Machine-learning estimates, not calculations

* wurtzite GaN, nearest-neighbour pair of a single Be interstitial and the Ba-on-Ga substitution: ML-predicted HSE06 binding energy (positive if they attract) (Fermi level at the conduction band's bottom) 1.61 eV
* monoclinic HfO2, Ta replacing a Hf atom next to a C atom at an interstitial site: ML-HSE06 binding energy of the -3 complex 0.58 eV
* bulk hexagonal BN, single Ga atom replacing N with a single Li atom replacing B as its nearest neighbour: surrogate HSE06 binding energy (positive if they attract) (Ga_N(0) + Li_B(-2) → Ga_N–Li_B(-2)) 1.44 eV
* alpha-quartz SiO2, pair made of F at an interstitial site and vanadium at an interstitial site: estimated hybrid DFT (HSE06) pair binding energy (F_i′ + vanadium_i^{×} → (F_i-vanadium_i)′, energy released on pairing) 0.46 eV